formula & functional & remark & band offset VBM(first layer) − VBM(second layer) [eV] \\
\hline
In$_{0.25}$Al$_{0.625}$Ga$_{0.125}$As–GaAs$_{0.375}$P$_{0.625}$ heterointerface, (001) orientation, at the in-plane lattice constant of InP & ML-HSE06 + SOC & this method failed a lab check & -0.3 \\
GaAs$_{0.6875}$Sb$_{0.3125}$–In$_{0.4375}$Ga$_{0.5625}$As$_{0.4375}$P$_{0.5625}$ heterointerface, (001) orientation, at the in-plane lattice constant of AlAs$_{0.75}$P$_{0.25}$ & ML-HSE06 + SOC & this method failed a lab check & 0.7 \\
In$_{0.3125}$Ga$_{0.6875}$As–In$_{0.4375}$Al$_{0.4375}$Ga$_{0.125}$As heterointerface, (110) orientation, at the in-plane lattice constant of In$_{0.375}$Al$_{0.625}$As & ML-HSE06 + SOC & this method failed a lab check & 0.2 \\
In$_{0.625}$Al$_{0.25}$Ga$_{0.125}$As–In$_{0.9375}$Ga$_{0.0625}$As$_{0.1875}$P$_{0.8125}$ heterointerface, (110) orientation, at the in-plane lattice constant of InAs & ML-HSE06 + SOC & this method failed a lab check & 0.2 \\
Al$_{0.9375}$Ga$_{0.0625}$As$_{0.625}$Sb$_{0.375}$–InAs heterointerface, (001) orientation, at the in-plane lattice constant of GaSb & ML-HSE06 + SOC & this method failed a lab check & 0.1 \\
CdSe$_{0.6875}$Te$_{0.3125}$–InAs heterointerface, (001) orientation, at the in-plane lattice constant of In$_{0.3125}$Ga$_{0.6875}$Sb & ML-HSE06 + SOC & this method failed a lab check & -0.5 \\
InAs0.125P0.875/Zn0.9375Mg0.0625Se on InP(001) & ML-HSE06 + SOC & this method failed a lab check & 0.4 \\
Hg$_{0.5625}$Zn$_{0.4375}$S–AlAs$_{0.0625}$P$_{0.9375}$ heterointerface, (001) orientation, at the in-plane lattice constant of GaAs & ML-HSE06 + SOC & this method failed a lab check & -0.2 \\
CdS0.625Se0.375/Hg0.5Zn0.0625Mg0.4375Se on Zn0.375Cd0.625Se(001) & ML-HSE06 + SOC & this method failed a lab check & -0.3 \\
In0.8125Ga0.1875As0.5625P0.4375/Al0.625Ga0.375Sb on GaSb(001) & ML-HSE06 + SOC & this method failed a lab check & -0.4 \\
GaAs$_{0.5}$Sb$_{0.5}$–In$_{0.3125}$Al$_{0.6875}$As$_{0.75}$Sb$_{0.25}$ heterointerface, (001) orientation, at the in-plane lattice constant of InP & ML-HSE06 + SOC & this method failed a lab check & 0.4 \\
In$_{0.625}$Ga$_{0.375}$As–In$_{0.3125}$Al$_{0.6875}$As heterointerface, (110) orientation, at the in-plane lattice constant of GaSb & ML-HSE06 + SOC & this method failed a lab check & 0.2 \\
In0.25Al0.75As/MgSe on InP(001) & ML-HSE06 + SOC & this method failed a lab check & 1.6 \\
In$_{0.125}$Al$_{0.875}$N–In$_{0.125}$Al$_{0.25}$Ga$_{0.625}$N heterointerface, (0001) orientation, at the in-plane lattice constant of AlN & ML-HSE06 + SOC & this method failed a lab check & -0.5 \\
ZnSe$_{0.8125}$Te$_{0.1875}$–In$_{0.5}$Ga$_{0.5}$As$_{0.25}$Sb$_{0.75}$ heterointerface, (001) orientation, at the in-plane lattice constant of InP & ML-HSE06 + SOC & this method failed a lab check & -1.4 \\
CdS0.125Te0.875/CdSe0.0625Te0.9375 on CdTe(001) & ML-HSE06 + SOC & this method failed a lab check & 0.0 \\